All values below are estimates from a machine-learned model of what the named method would give, not calculations or measurements. Some random noise has been added.

The entry for the (Ta$_\text{In}$–Pt$_\text{In}$) defect complex in zinc blende indium monophosphide records the ML-estimated HSE06 pairing energy for neutral defects (energy cost of separating the pair) as about 0.6 eV.
With ML-estimated r²SCAN, the segregation energy per atom (most stable interface position minus a position inside the semiconductor) for boron at a site normally held by Si at an interface site in the Ca/Si(001) stack (remark: an idealized interface) is about -0.9 eV.
This section concerns In(101) in contact with Al-terminated aluminium diboride-structured AlB$_2$(0001) across an interface containing 8.6 atoms of sulfur per square nanometre (remark: not checked against measurements), whose interfacial work of separation in ML-estimated r²SCAN is about 0.2 J/m².
For the pair binding energy for neutral pair from neutral constituents (positive means attraction) of the Se_{O}-V_{O} complex in ceria (CeO₂), ML-estimated HSE06 yields 0.38 eV.
As for the Ba(La)-Al(i) complex in hexagonal lanthanum oxide, the pair binding energy (> 0 is attractive) for neutral pair from neutral constituents with ML-estimated HSE06 comes out at 4.75 eV.
Next is Sb(0001) on Mo-terminated cubic perovskite-structured SrMoO$_3$(001) with boron at a coverage of 0.57 ML between them (remark: not checked against measurements), where ML-estimated r²SCAN puts the work of separation at about 0.63 J/m².
At the ML-estimated HSE06 level, the binding energy of the complex (positive means attraction) for neutral defects for an Y substitutional on Ti paired with a Be substitutional on Ti (Y_Ti–Be_Ti) in anatase titanium dioxide (I4₁/amd) is -0.3 eV.
For the platinum–arsenic complex (PtTi–AsTi) in rutile titanium dioxide, we find the ML-estimated HSE06 association energy for neutral pair from neutral constituents (positive = bound) to be 2.9 eV.
